# Learned estimates of DFT results for materials that may not exist

With ML-r2SCAN, we obtain for Mg3Pt2Ge (Pmc21) an estimated band gap of 0.00 eV. Calculations on LaCd$_2$H$_7$ (P4$_1$2$_1$2) with ML-r2SCAN (remark: without LO-TO splitting) yield an ω$_{max}$(Γ) of 1487 cm^-1. Calculations on CH$_7$N$_3$O$_4$S (P2$_1$/c) with ML-r²SCAN+rVV10 yield an estimated band gap of 6.02 eV. With ML-HSE06 with spin–orbit coupling, we obtain for the In$_{0.375}$Ga$_{0.625}$As$_{0.3125}$P$_{0.6875}$–AlAsP (18.75% P) heterointerface (substrate: In$_{0.25}$Al$_{0.75}$As(001)) (remark: this method failed a lab check) a valence band discontinuity ΔE$_v$ (positive if higher in In$_{0.375}$Ga$_{0.625}$As$_{0.3125}$P$_{0.6875}$) of 0.32 eV. Calculations on the (010) surface of Y10Tl4C3 (Fmmm) with ML-r2SCAN yield an E$_{surf}$ of 1.11 J/m^2. With ML-r2SCAN, we obtain for NaAg7Sb8S24 (R-3) a shear modulus of elasticity of 18.0 GPa. With ML-r²SCAN+rVV10, we obtain for the KAlF$_4$ (001)/BaMg$_2$P$_2$ (10$\bar{1}$1) interface (remark: this method failed a lab check) a work of separation of 0.33 J/m^2. With ML-HSE06 with spin–orbit coupling, we obtain for the In$_{0.1875}$Ga$_{0.8125}$As$_{0.3125}$Sb$_{0.6875}$–AlAsSb (81.25% Sb) heterointerface (substrate: InAs$_{0.4375}$Sb$_{0.5625}$(001)) (remark: this method failed a lab check) a valence band discontinuity ΔE$_v$ (positive if higher in In$_{0.1875}$Ga$_{0.8125}$As$_{0.3125}$Sb$_{0.6875}$) of 0.42 eV.